This document contains no calculations or measurements, only machine-learned estimates of what each named method would give. Some random noise has been added.

For C on a host lattice site located at the Ge(001)/V5Si3 boundary (remark: an idealized interface), we find the ML-r2SCAN energy of segregation (dopant at the optimal interface site minus dopant in the semiconductor) to be -1.90 eV.
Density functional theory with ML-r2SCAN puts the dopant segregation energy for the ErSi/Si(110) heterointerface hosting the Mg-on-Si substitution (remark: an idealized interface) at about -2.1 eV.
Estimated segregation energy (energy change on moving the dopant from inside the semiconductor to its most stable interface site) for an interstitial Ta atom at the plane of contact between ScSi (CrB type) and Si(111) (remark: an idealized interface) (ML-r2SCAN): -2.0 eV.
Our ML-r2SCAN estimate of the relaxed interfacial work of separation for Ag(111)/baddeleyite-type ZrO2(111) with S at a coverage of 0.43 ML between film and substrate (remark: not checked against measurements) is 0.0 J/m2.
Property: pair binding energy (neutral charge states, negative if unbound); system: substitutional Cl on the S site adjacent to the Hf adatom in monolayer MoS2; ML-HSE06 value: 2.8 eV.
In the case of an overlayer of Ce(001) on Zr-ended ZrB2(0001) (aluminium diboride structure) with N impurities at 4.8e14 cm⁻² at the buried interface (remark: this method has passed no lab check, and failed one on pairs that react), the separation energy per unit area (after relaxation, impurity kept on the side that minimizes the energy) from ML-r2SCAN+rVV10 is about 3.2 J/m2.
Based on ML-HSE06, the association energy (energy released on pairing, with all species neutral) for the 1NN complex of the Na_Si substitutional defect with Cd at a site normally held by Ge in SiGe is estimated at 1.85 eV.
The entry for an extra Ta atom between lattice sites held at a cluster of four S substituted next to a vacancy in Si (Fd-3m) records the ML-HSE06 interstitial detachment energy (cost of moving the added interstitial far from the cluster, all species neutral) as 0.4 eV.
ML-HSE06 puts the defect binding energy (pair and separate parts all uncharged, positive means bound) for the nearest-neighbour configuration of interstitial Au and Ni occupying one Hf site in polar orthorhombic HfO2 at 3.4 eV.
